Estimated by a model fitted to DFT

Formula	Space group	Case	Functional	Result
SiC	P63mc	-2 state of W_Si with a neighbouring V_Si, 4H	ML-predicted r2SCAN	diffusion barrier 3.99 eV
AlN	-	+2 state of interstitial Te, wurtzite	surrogate r2SCAN	migration barrier 1.55 eV
La2O3	P-3m1	Te migration by the interstitial mechanism, hexagonal, charge 0	ML-r2SCAN	diffusion barrier 0.7 eV
rutile SnO2	-	Mo(i) in the +2 charge state	ML-predicted HSE06	migration barrier 1.19 eV
SnO	P4/nmm	Co atom at an interstitial site, q = +1, tetragonal	surrogate r2SCAN	migration barrier 0.78 eV
Y3Al5O12	Ia-3d	migration of interstitial Ru, garnet, charge +1	ML-estimated r2SCAN	hopping barrier for long-range diffusion 1.04 eV
wurtzite ZnO	-	Mn_Zn bound to a nearest-neighbour Zn vacancy in charge state +1	ML-r2SCAN	migration barrier 1.48 eV
zinc-blende ZnTe	-	migration of the vanadium interstitial, net charge 0	ML-r²SCAN	migration barrier 1.02 eV
TiO2	I41/amd	Bi migration by the interstitial mechanism, anatase, charge +5	ML-predicted HSE06	long-range migration barrier 2.04 eV
SiGe, ordered as zinc blende (the real alloy is random)	-	Bi interstitial [+1]	estimated r2SCAN	kinetic barrier to long-range diffusion 1.35 eV
Y2O3	Ia-3	-4 state of the Sr_Y–V_Y complex, bixbyite	estimated r2SCAN	energy barrier for diffusion (excluding formation) 2.68 eV
InGaAs2	P-4m2	interstitially diffusing Y, q = +3, ordered zinc-blende	ML-r2SCAN	migration barrier 1.32 eV